$\mathrm{Al_{Zn}}$ in ZnCuAgSiTe$_4$ (I$\bar{4}$, No. 82) (in the growth that favours it most) was studied in ML-r2SCAN+rVV10 with HSE06 band edges (remark: further charges may be stable), where its midgap formation energy equals 0.71 eV.

Within an ML model of the study of a defect (r2SCAN, against HSE06's band edges), interstitial Ir in Y2Si2O7 (P21/c) (remark: further charges may be stable) is found to have a mid-gap defect formation energy in the most favourable chemical-potential limit of 4.50 eV.

Within an ML model of the study of a defect (r2SCAN, against HSE06's band edges), $\mathrm{Al_{Sn}}$ in SnBeN$_2$ (Pna2$_1$, No. 33) (remark: further charges may be stable) is found to have a mid-gap defect formation energy in the most favourable chemical-potential limit of 0.65 eV.

$\mathrm{Cd_{i}}$ in ZnCdS$_2$ (Pna2$_1$, No. 33) (in the growth that favours it most) was studied in ML-r2SCAN with HSE06 band edges (remark: further charges may be stable), where its midgap formation energy equals 1.64 eV.

$\mathrm{Co_{i}}$ in InLi$_2$I$_3$ (Cmcm, No. 63) was studied in an ML model of the study of a defect (r2SCAN+rVV10, against HSE06's band edges) (remark: further charges may be stable), where its mid-gap defect formation energy in the most favourable chemical-potential limit equals 1.86 eV.

$\mathrm{Ag_{i}}$ in Bi$_2$S$_3$ (Pnma, No. 62) was studied in an ML model of the study of a defect (r2SCAN+rVV10, against HSE06's band edges) (remark: further charges may be stable), where its mid-gap defect formation energy in the most favourable chemical-potential limit equals 0.16 eV.

Within ML-r2SCAN with HSE06 band edges, N on Be's site in BeGa2SiN4 (C222) (in the growth that favours it most) (remark: further charges may be stable) is found to have a midgap formation energy of 7.29 eV.

Within ML-r2SCAN with HSE06 band edges, C on P's site in SbP3 (Im-3) (in the growth that favours it most) (remark: further charges may be stable) is found to have a midgap formation energy of 2.01 eV.